# Approximate values from a learned model

Calculations on Ba3CoMn2O9 (space group P21/c, No. 14) with ML-r2SCAN+U+rVV10 yield an estimated band-gap energy of 1.53 eV.

With ML-r2SCAN+rVV10, we obtain for MgBeSe2 (space group P-421m) an E_f of -1.07 eV per atom.

With ML-DFT-r2SCAN, we obtain for the (10-12) facet of Zr3GeZn2 (space group P63/mmc, No. 194) a vacuum work function of 3.72 eV.

With ML-DFT-r2SCAN, we obtain for YZrB4 (space group P6/mmm, No. 191) an estimated band-gap energy of 0.00 eV.

With ML-DFT-r2SCAN, we obtain for the Ho_Y + Y_Ho antisite pair in YHo3S6 (space group P21/m, No. 11) (charge: 0) a ΔE for site exchange of a nearby atom pair of 0.20 eV.

With ML-r2SCAN+U, we obtain for Li3Pr2SbW5O22 (space group Pbcn, No. 60) an E_f of -2.50 eV per atom.

With ML-r2SCAN+rVV10, we obtain for amorphous Si68Ni18B14 oxide (remark: a learned potential made the glass) a formation energy per atom of -2.77 eV per atom.

Calculations on the (112) facet of AlS (space group Pnma, No. 62) with ML-DFT-r2SCAN yield an IP of 5.79 eV.

Calculations on an Ag(111)/LaOBr(001) stack with ML-r2SCAN+rVV10 with HSE06 band edges yield a Schottky barrier to the conduction band of 1.36 eV.

With ML-r2SCAN+rVV10, we obtain for monolayer ZrSe2 on TaSe2 an unrelaxed interfacial cleavage energy of 0.26 J/m2.

Calculations on a Pt3Sn(111)/B2O3(01−11) stack with ML-r2SCAN+rVV10 (remark: this method failed a lab check) yield an interface separation energy of 0.36 J/m2.

With ML-r2SCAN+rVV10, we obtain for (SiO2)0.876(Al2O3)0.079(B2O3)0.045 glass (remark: a learned potential made the glass) a density of 2.24 g/cm3.

With ML-r2SCAN with HSE06 band edges, we obtain for AuCu on GaP(001) (remark: this method failed a lab check) a Schottky barrier to the conduction band of 1.36 eV.

With ML-DFT-HSE06, we obtain for the H_{i} defect in Te (space group P3121, No. 152) (remark: further charges may be stable) a (0/1-) charge transition level above the VBM of 0.51 eV.

Calculations on Sr2HfSi4BiPt2 (space group I4/mcm, No. 140) with ML-DFT-r2SCAN yield an E_f of -0.76 eV per atom.

Calculations on ScAsSeBr (space group R-3m, No. 166) with ML-DFT-r2SCAN yield a K0 of 19.8 GPa.

Calculations on SrPd (space group Cmcm, No. 63) with ML-DFT-r2SCAN yield an estimated band-gap energy of 0.00 eV.

With ML-DFT-r2SCAN, we obtain for W5Si3 on Si(001), with segregated Au an energy per unit interface area of 1.42 J/m2.

With ML-DFT-r2SCAN, we obtain for InGaAs2(110) with a ScSe overlayer an energy per unit interface area of 0.10 J/m2.

Calculations on Nd(0001) [P63/mmc]/BaWO4(112) [I41/a] with ML-r2SCAN+rVV10 (remark: this method failed a lab check) yield a work of separation per unit area of 1.32 J/m2.

Calculations on Ga2AsP(110) with a Rh3Te2 overlayer with ML-DFT-r2SCAN yield an energy per unit interface area of 0.32 J/m2.

With ML-r2SCAN+rVV10 with HSE06 band edges, we obtain for the 1L WSSe (Se side down)/TiN(100) interface (remark: this method failed a lab check) a Schottky barrier to the conduction band of 0.27 eV.

Calculations on the neutral V_{Ba} defect in AsSb3Ba6 (space group I422, No. 97) (Ba-rich) with ML-r2SCAN+rVV10 yield a defect formation enthalpy ΔHf of 3.23 eV.

With ML-DFT-HSE06, we obtain for FrBCl4 (space group Pmn21) an estimated band-gap energy of 6.97 eV.